Learned estimates of DFT results (not simulated directly):

Rh (space group Fm-3m), dilute Mo solute | ML-r2SCAN | enthalpy of dissolution of the solute from its elemental form -1.04 eV
In2HgCu2S5 (space group Cm, #8), Al replacing In | ML-r²SCAN with HSE06 band edges (remark: further charges may be stable) | (0/-) CTL above the VBM 0.91 eV
SnFe2Te5(001) slab (space group P-1, #2), from the bulk band edges | ML-HSE06 | ionization potential 5.01 eV
In(101)/LaScO3(001) (orthorhombic perovskite structure) | ML-r²SCAN+rVV10 with HSE06 band edges | electron Schottky barrier 2.22 eV